# Machine-learning estimates for known or invented materials (not calculations)

glassy (SnO2)0.667(HfO2)0.184(Ga2O3)0.086(B2O3)0.063 by ML-DFT-r2SCAN (remark: a learned potential made the glass) => ε(0) 14.0
glassy Y9Ge40Te18Se33 by ML-DFT-r2SCAN (remark: a learned potential made the glass) => ε(0) 23.1
glassy In7Ge21Si15Te57 by ML-DFT-r2SCAN (remark: a learned potential made the glass) => ε(0) 18.2
glassy (TiO2)0.514(ZrO2)0.393(Sc2O3)0.093 by ML-DFT-r2SCAN (remark: a learned potential made the glass) => ε(0) 25.8
glassy (La2O3)0.68(B2O3)0.26(P2O5)0.06 by ML-DFT-r2SCAN (remark: a learned potential made the glass) => ε(0) 19.5
glassy In18Ge24Si5Se53 by ML-DFT-r2SCAN (remark: a learned potential made the glass) => ε(0) 18.0
glassy Nb23Ga23Se54 by ML-DFT-r2SCAN (remark: a learned potential made the glass) => ε(0) 15.8
amorphous Ga43In43Sn14 oxide by ML-DFT-r2SCAN (remark: a learned potential made the glass) => ε(0) 14.2
glassy (Al2O3)0.66(Ta2O5)0.2(Nb2O5)0.14 by ML-DFT-r2SCAN (remark: a learned potential made the glass) => ε(0) 12.2
glassy (In2O3)0.379(SnO2)0.455(ZrO2)0.166 by ML-DFT-r2SCAN (remark: a learned potential made the glass) => ε(0) 16.5
amorphous La44Ti37Ni15Mo4 oxide by ML-DFT-r2SCAN (remark: a learned potential made the glass) => ε(0) 22.9
glassy Si0.62Al0.22Zr0.12Ta0.04O0.858N0.702 by ML-DFT-r2SCAN (remark: a learned potential made the glass) => ε(0) 9.4
amorphous Zn33Al31In29Sn7 oxide by ML-DFT-r2SCAN (remark: a learned potential made the glass) => ε(0) 12.6
glassy (SnO2)0.614(In2O3)0.205(ZnO)0.181 by ML-DFT-r2SCAN (remark: a learned potential made the glass) => ε(0) 15.3
glassy (SnO2)0.48(ZnO)0.29(WO3)0.23 by ML-DFT-r2SCAN (remark: a learned potential made the glass) => ε(0) 14.4
glassy (SnO2)0.586(In2O3)0.191(Ga2O3)0.083(SiO2)0.14 by ML-DFT-r2SCAN (remark: a learned potential made the glass) => ε(0) 13.6
amorphous Al75La20Fe5 oxide by ML-DFT-r2SCAN (remark: a learned potential made the glass) => ε(0) 12.3
glassy (SiO2)0.891(ZrO2)0.073(B2O3)0.036 by ML-DFT-r2SCAN (remark: a learned potential made the glass) => ε(0) 4.20
glassy (ZrO2)0.857(B2O3)0.069(Li2O)0.074 by ML-DFT-r2SCAN (remark: a learned potential made the glass) => ε(0) 20.5
glassy (Al2O3)0.333(K2O)0.182(SiO2)0.303(MgO)0.182 by ML-DFT-r2SCAN (remark: a learned potential made the glass) => ε(0) 6.92
amorphous Si63B20Se10Sr7 oxide by ML-DFT-r2SCAN (remark: a learned potential made the glass) => ε(0) 4.73
amorphous Al40Sb17Se43 by ML-DFT-r2SCAN (remark: a learned potential made the glass) => ε(0) 13.0
glassy Ga6Ge4As16Te74 by ML-DFT-r2SCAN (remark: a learned potential made the glass) => ε(0) 28.8
glassy (In2O3)0.418(SiO2)0.312(ZnO)0.156(WO3)0.113 by ML-DFT-r2SCAN (remark: a learned potential made the glass) => ε(0) 13.0